Estimated by a model fitted to DFT

When actinium(111) grown on Zr2Se(100) is calculated with ML-predicted r2SCAN+rVV10, the work of separation W_sep is 1.68 J/m².
When vanadium aluminum carbide (0001) grown on strontium zinc oxide (001) is calculated with ML-predicted r2SCAN+rVV10 (remark: this method failed a lab check: work of separation), the work of separation W_sep is 3.58 J/m².
When Pnma HfSi(001) on I41/a BaWO4(101) is calculated with ML-predicted r2SCAN+rVV10 (remark: this method failed a lab check: work of separation), the work of separation W_sep is 1.01 J/m².
When Pd3B(001) grown on yttrium orthoaluminate (001) is calculated with ML-predicted r2SCAN+rVV10 (remark: this method failed a lab check: work of separation), the work of separation W_sep is 1.75 J/m².
When P63/mmc Zn(0001) on P6/mmm La10Si8O3(10-10) is calculated with ML-predicted r2SCAN+rVV10, the work of separation W_sep is 1.68 J/m².
We ran ML-predicted r2SCAN+rVV10 on thallium bismuth sulfide (0001) grown on rubidium oxide (111) and found that its work of separation W_sep is 0.63 J/m².
When titanium ditelluride (0001) grown on strontium metaantimonate (10-11) is calculated with ML-predicted r2SCAN+rVV10 (remark: this method failed a lab check: work of separation), the work of separation W_sep is 0.25 J/m².
When Fm-3m LaMg3(100) on Fd-3m ZrMo2(100) is calculated with ML-predicted r2SCAN+rVV10, the work of separation W_sep is 2.86 J/m².
We ran ML-predicted r2SCAN+rVV10 on strontium nitride iodide (11-20) grown on barium chloride (001) and found that its work of separation W_sep is 0.56 J/m².
We ran ML-predicted r2SCAN+rVV10 on tin(100) grown on sodium arsenide (0001) (remark: this method failed a lab check: work of separation) and found that its work of separation W_sep is 0.59 J/m².
We ran ML-predicted r2SCAN+rVV10 on TaNi3(010) grown on niobium digermanide (0001) and found that its work of separation W_sep is 4.16 J/m².
We ran ML-predicted r2SCAN+rVV10 on tetrapalladium sulfide (100) grown on yttrium phosphate (110) (remark: this method failed a lab check: work of separation) and found that its work of separation W_sep is 0.84 J/m².